This document contains no calculations or measurements, only machine-learned estimates of what each named method would give. Some random noise has been added.

Based on ML-HSE06, the binding energy (positive if they attract) (between neutral defects) for the Ga–Sn complex (Ga_Ge–Sn_Ge) in zinc-blende Si0.5Ge0.5 (F-43m, no. 216, long-range-ordered alloy) is estimated at 0.31 eV.
For the interface between Au (001) and IrO$_2$ (100) containing C at 5.9 atoms per nm² (remark: not checked against measurements), ML-r2SCAN gives the work of separation as 1.2 J/m^2.
Method: ML-HSE06; property: E_bind for neutral defects (energy cost of separating the pair); structure: interstitial Co next to interstitial Fe in anatase TiO2 (I41/amd); value: about 0.20 eV.
Method: ML-r2SCAN+rVV10; property: relaxed interfacial work of separation; structure: the Rh (111)/Ta-terminated tungsten carbide-structured TaN (0001) boundary decorated with 11.5 atoms/nm² of B (remark: this method has passed no lab check, and failed one on pairs that react); value: 6.1 J/m^2.
Evaluating the association energy (neutral pair from neutral constituents, energy released on pairing) for a Zr–Cl defect pair (Zr_Si–Cl_i) in diamond cubic silicon (Fd-3m) with ML-HSE06 gives 2.32 eV.
With ML-r2SCAN, the work of separation (relaxed separated slabs minus the joined interface, per unit area, with the impurity on its preferred side) for Pd (111) on KTaO$_3$ (110) with 11.9 H atoms per square nanometre between them (remark: not checked against measurements) is 0.30 J/m^2.
Checked the ML-HSE06 binding energy (positive if they attract) (between neutral defects) for the Al_Si–Br_Ge pair in zinc-blende SiGe (F4̄3m, No. 216, alloy with ordered site occupancy) and got 1.8 eV.
ML-HSE06 predicts the pairing energy for neutral defects (positive = bound) for a vacant carbon site paired with a niobium-for-silicon substitution in 3C-SiC (F-43m) to be about 2.5 eV.
The entry for the nearest-neighbour configuration of the vanadium adatom and one B atom in place of a host Mo atom in monolayer MoSe$_2$ records the ML-HSE06 pair dissociation energy (energy needed to split the neutral pair into isolated neutral defects) as 4.7 eV.
For reference, the ML-r2SCAN+rVV10 interfacial work of separation (both surfaces relaxed, impurity retained by the one that binds it more strongly) for a layer of Cu (001) on a substrate of VSi-terminated V$_3$Si (001) with Cl at 1/2 monolayer coverage sandwiched between them (remark: this method has passed no lab check, and failed one on pairs that react) is 0.7 J/m^2.
Applied to the Mn_i defect at an interface site in the Cr/Si (111) stack (remark: an idealized interface), ML-r2SCAN gives the bulk-to-interface transfer energy (dopant energy at the best interface site minus that in the semiconductor) as -2.6 eV.
The ML-HSE06 binding energy Eb for neutral pair from neutral constituents (positive = bound) for the (B_{C}–Zn_{C}) defect complex in cubic diamond (carbon) is about 1.6 eV.
Property: work of separation; system: an overlayer of Ta (110) on YTaO$_4$ (010) with F at 7.5 atoms per nm² at the buried interface (remark: not checked against measurements); ML-r2SCAN value: 0.9 J/m^2.
Using ML-HSE06, we find that the binding energy (positive if they attract) (between neutral defects) for the (Hf_{i} + Cu_{Mg}) complex in rock-salt magnesium oxide is about 8.9 eV.
If you need the full dissociation energy (cost of separating the cluster into a vacancy and individual dopants, all neutral) for a vacancy decorated with one Bi and three P on adjacent substitutional sites in diamond cubic silicon, ML-HSE06 gives 7.2 eV.
What does ML-r2SCAN give for the dopant segregation energy (best interface site relative to the semiconductor interior, negative if the interface is preferred) of La$_5$Si$_3$ on SiGe (100) with one Be atom in place of a host Si atom at the interface (remark: an idealized interface)? -1.56 eV.
For the pairing energy (neutral defects, > 0 is attractive) for interstitial Al next to interstitial Ru in ZrSiO4 (I41/amd), the ML-HSE06 value is about -0.35 eV.
Entry for an extra Ni atom between lattice sites at the interface of La$_{0.6}$Al$_{0.4}$O$_{1.5}$ on Ge (100) (remark: an idealized interface; a learned potential made the glass): ML-r2SCAN segregation energy (best interface site versus semiconductor bulk, negative values favour pile-up) = -0.98 eV.
